Within ML-HSE06+SOC, Zn0.4375Cd0.5Mg0.0625S0.125Te0.875/In0.25Al0.1875Ga0.5625Sb on GaSb(001) (remark: this method failed a lab check) is found to have a conduction band offset Ec(In0.25Al0.1875Ga0.5625Sb) − Ec(Zn0.4375Cd0.5Mg0.0625S0.125Te0.875) of -0.02 eV.
Within ML-HSE06+SOC, the interface of In0.25Al0.1875Ga0.5625As with In0.5Al0.4375Ga0.0625P grown on GaAs(001) (remark: this method failed a lab check) is found to have a conduction band offset Ec(In0.5Al0.4375Ga0.0625P) − Ec(In0.25Al0.1875Ga0.5625As) of 0.19 eV.